At the ML-hybrid DFT (HSE06) level, Ba3TaAs3O [Pnma] shows an estimated least direct gap with spin-orbit coupling of 1.66 eV. At the ML-DFT (r2SCAN) level, Sc4IrGa3 [Pmmm] shows a lowest plasmon of 14.3 eV. According to ML-r²SCAN+rVV10, Mg6NiGa [C2/m] has a Young's modulus of 69 GPa. According to ML-DFT (r2SCAN), Rb3GaV2O8 [P-3m1] has an electron density of states mass of 10.0 m_e. According to ML-DFT (r2SCAN), V4SiC2Sn [P-6m2] has a rms Fermi velocity of 3.36 ×10⁵ m/s. At the ML-r²SCAN+U level, MnTiS3 [R-3] shows an electron mass (along c) of 2.9 m_e. At the ML-hybrid DFT (HSE06) level, Rb4NiPtAs4 [C2/m] shows a density of 4.91 g/cm³. According to ML-DFT (r2SCAN), AgMnHgSiO4 [I-4] (at 300 K) has a median speed (heat carriers) of 1.62 km/s. At the ML-r²SCAN+rVV10 and r²SCAN level, Ga7AlP8 [F-43m] shows an electron Frohlich coupling of 0.196. According to ML-DFT (r2SCAN), Y2GaBi [P21/m] has a resistivity times mean free path along worst axis of 63 ×10⁻¹⁶ Ω m². At the ML-DFT (r2SCAN) level, BaRh4As2 [P42/mnm] shows a resistivity times mean free path along worst axis of 27.5 ×10⁻¹⁶ Ω m². At the ML-DFT (r2SCAN) level, Sc3MnIr4 [P4/mmm] shows a states at Fermi level of 0.273 per eV per atom.